Machine-learning estimates, not calculations

Task: estimate the estimated r2SCAN+rVV10 result for SrAg5 (10-10) covered by MoB2 (10-11).
Answer: work of interfacial separation 2.5 J/m²

Task: estimate the estimated r2SCAN+rVV10 result for RbCaF3 (110) covered by YSi (010) (remark: this method failed a lab check: work of separation).
Answer: work of interfacial separation 0.8 J/m²

Task: estimate the estimated r2SCAN+rVV10 result for Pna21 BiInO3(100) on P4/nmm LaOBr(001).
Answer: work of interfacial separation 0.4 J/m²

Task: estimate the estimated r2SCAN+rVV10 result for SnO (001) covered by TiTe2 (0001) (remark: this method failed a lab check: work of separation).
Answer: work of interfacial separation 0.3 J/m²

Task: estimate the estimated r2SCAN+rVV10 result for SrH2 (100) covered by K (100) (remark: this method failed a lab check: work of separation).
Answer: work of interfacial separation 0.3 J/m²

Q: What does estimated r2SCAN+rVV10 give for NiAl (111) covered by YbSi2 (10-11)?
A: The work of interfacial separation is 3 J/m².

Q: What does estimated r2SCAN+rVV10 give for Ti (0001) deposited on rock salt-structured HfN (110) (remark: this method has passed no lab check, and failed one on pairs that react)?
A: The work of separation (WoS) is 4.6 J/m².

Task: estimate the estimated r2SCAN+rVV10 result for V (110) covered by TaB2 (10-12).
Answer: work of interfacial separation 5.8 J/m²

Task: estimate the estimated r2SCAN+rVV10 result for Pt (111) deposited on β-NaFeO2-structured LiGaO2 (100) (remark: this method failed a lab check: a work of adhesion's change between two substrates).
Answer: work of separation (WoS) 2 J/m²

Q: What does estimated r2SCAN+rVV10 give for YSF (10-10) covered by LaCu2 (10-10) (remark: this method failed a lab check: work of separation)?
A: The work of interfacial separation is 0.9 J/m².

Q: What does estimated r2SCAN+rVV10 give for KH (110) covered by SnWO4 (010)?
A: The work of interfacial separation is 1.1 J/m².

Q: What does estimated r2SCAN+rVV10 give for AgCoO2 (0001) covered by Al (111) (remark: this method failed a lab check: work of separation)?
A: The work of interfacial separation is 2.3 J/m².